Machine-learning estimates, not calculations

{"compound": "Im-3m Ta(110) on I-42d AgInSe2(101)", "method": "estimated r²SCAN+rVV10", "remark": "this method failed a lab check: work of separation", "work of separation per unit area [J/m²]": 2.76}
{"compound": "LaGa2(0001) on a CaMg2Bi2(0001) substrate", "method": "estimated r²SCAN+rVV10", "remark": "this method failed a lab check: work of separation", "work of separation per unit area [J/m²]": 1.41}
{"compound": "Cu(111) on a TiSi(001) substrate", "method": "estimated r²SCAN+rVV10", "work of separation per unit area [J/m²]": 2.89}
{"compound": "YAg(110) on a RuB2(100) substrate", "method": "estimated r²SCAN+rVV10", "work of separation per unit area [J/m²]": 3.23}